formula	symmetry	theory	B0 [GPa]
Y7ZnCuGe2Rh3	P3m1	ML-r²SCAN	85